formula & space group & method & remark & maximum zone-center phonon frequency (no LO-TO splitting) [cm-1] \\
\hline
KBi2SbO6 & R3 & ML-r²SCAN & without LO-TO splitting & 658 \\
NaSbSe2 & R-3m & ML-r²SCAN & without LO-TO splitting & 194 \\
CsSc(SeO3)2 & P63 & ML-HSE06 & without LO-TO splitting & 902 \\
NaTaS3 & R3c & ML-r²SCAN & without LO-TO splitting & 457 \\